Formula  Functional  Remark  Ideal work of separation [J/m^2]
cubic BaS(100) with a tetragonal NbPd3(001) overlayer  ML-r2SCAN+rVV10  this method failed a lab check  1.31
cubic Cu3TaSe4(100) with a trigonal Ta2C(0001) overlayer  ML-r2SCAN+rVV10  this method failed a lab check  2.23
fcc Ni(111) with a trigonal Se(10-10) overlayer  ML-r2SCAN+rVV10  this method failed a lab check  2.27
P63/mmc Mg(0001) on R-3m RbPrSe2(10-14), fit 3  ML-r2SCAN+rVV10  this method failed a lab check  0.47
P63/mmc Re(10-10) on P-31c Ti6O(10-10)  ML-r2SCAN+rVV10  this method failed a lab check  4.95
cubic Cu3NbS4(110) with a 413 MAX phase AlTi4N3(0001) overlayer  ML-r2SCAN+rVV10  this method failed a lab check  3.07
Pnnm CaCl2(110) on I4/mmm Ca4P2O(110)  ML-r2SCAN+rVV10  this method failed a lab check  0.59
cubic CsPbF3(100) with an orthorhombic CaSnO3(010) overlayer  ML-r2SCAN+rVV10  this method failed a lab check  1.41
rhombohedral Al2O3(01-12) with a monoclinic LaTaO4(100) overlayer  ML-r2SCAN+rVV10  this method failed a lab check  1.50
yellow TlI(010) with a columbite-type MgNb2O6(100) overlayer  ML-r2SCAN+rVV10  this method failed a lab check  0.85
rhombohedral RbPrSe2(10-11) with a C-type Lu2Si2O7(110) overlayer, lattice match 2  ML-r2SCAN+rVV10  this method failed a lab check  0.61
C2/c SrSiO3(11-1) on I4/mmm K2HgO2(001), fit 2  ML-r2SCAN+rVV10  this method failed a lab check  0.40
cubic ErAuSn(110) with a cubic MgAu(111) overlayer  ML-r2SCAN+rVV10  this method failed a lab check  2.15
cubic RbF(100) with a face-centered cubic Al(100) overlayer, lattice match 2  ML-r2SCAN+rVV10  this method failed a lab check  0.32
tetragonal InGaSb2(100) [zincblende (110)] with a trigonal CaCd2P2(10-11) overlayer  ML-r2SCAN+rVV10  this method failed a lab check  0.46
Fm-3m TaC(100) on P2/c InNbO4(010)  ML-r2SCAN+rVV10  this method failed a lab check  1.52
I4/mmm In(001) on Pmn21 Cu2CdSiS4(010)  ML-r2SCAN+rVV10  this method failed a lab check  0.45
trigonal La2O3(0001) with a CuAu-I-type MnPt(101) overlayer  ML-r2SCAN+rVV10  this method failed a lab check  1.37
monoclinic BaBiO3(010) with a tetragonal Pb2ZrTiO6(110) [perovskite (100)] overlayer  ML-r2SCAN+rVV10  this method failed a lab check  1.74
cubic InAs(110) with a MgCu2-type YPt2(111) overlayer  ML-r2SCAN+rVV10  this method failed a lab check  2.04
P-3m1 Cs2PtC2(10-10) on Pbca ZnAs(001)  ML-r2SCAN+rVV10  this method failed a lab check  0.32
I41/amd BaCu2O2(100) on P63mc MgTe(11-20)  ML-r2SCAN+rVV10  this method failed a lab check  0.92
defect chalcopyrite ZnAl2Se4(100) with a normal spinel MgIn2S4(100) overlayer  ML-r2SCAN+rVV10  this method failed a lab check  1.15
rhombohedral RbPrSe2(10-11) with a cubic SrTiO3(110) overlayer  ML-r2SCAN+rVV10  this method failed a lab check  0.62